At the ML model of a learned potential level, a-Si₂₅.₄Sr₁₁.₉O₆₂.₇ shows a mass per unit volume of 3.03 g/cm^3.